{"formula": "Cs4CaO3", "sg": "Pbca", "xc": "ML-r²SCAN", "estimated lowest direct bandgap including spin-orbit interaction [eV]": 2.41}
{"formula": "Tl3SbBr3", "sg": "P2_1/m", "xc": "ML-r2SCAN+rVV10", "estimated lowest direct bandgap including spin-orbit interaction [eV]": 0.60}